# Estimates from a network trained on simulations for real and hypothetical materials (not first-principles results)

[ML-r²SCAN] gadolinium gallium iron oxide (GdGaFe₂O₆) (Pm): ρ = 6.55 g/cm3
[ML-r2SCAN shifted to the HSE06 gap] ordered Al₀.₅Ga₀.₅B₂ClO₄ (P4̄): birefringence at a wavelength of 589 nm = 0.0180
[ML-r²SCAN] Ba2Ti21In15Ni (P2/m): absorption cross section per unit volume of a small sphere in water from 400 to 700 nm = 15.6 μm²/μm³
[ML-r²SCAN] intermetallic Mn₂Sn (P3̄m1): visible light transmission (VLT) through a 10 nm film = 27.0 %